Machine-learning estimates for real and hypothetical materials (not calculations).

Mg2 Ni1 Pt1 (space group #225)
functional: ML-DFT-r2SCAN
shear-wave speed c_s: 2.07 km s⁻¹

Cu3 O14 Sb3 Y2 Zn3 (space group #14)
functional: ML-DFT-HSE06
α_e: 42.4 Å³ per formula unit

Rh3 Ru1 Sc4 (space group #139)
functional: ML-DFT-r2SCAN
stiffness matrix element C33: 251 GPa

Na2Li14Pb3O14 (space group Immm), at 300 K
functional: ML-DFT-r2SCAN
median τ of heat-carrying phonons: 11.3 ps

Ag1 La1 Pd1 Y1 (space group #12)
functional: ML-DFT-r2SCAN
Drude plasma energy (maximum over directions): 3.83 eV

Ag1 Co9 Y2 (space group #160)
functional: ML-DFT-r2SCAN
density of states at the Fermi energy: 0.87 per eV per atom

Au2 Ni2 Tm1 (space group #139)
functional: ML-DFT-r2SCAN
mean ε2 over 800–2500 nm (interband only, no Drude term): 37.5

Ga1 Ge1 S2 Se1 Sr2 (space group #154)
functional: ML-r²SCAN+rVV10
hole effective mass m_h* in the (001) plane: 1.39 m0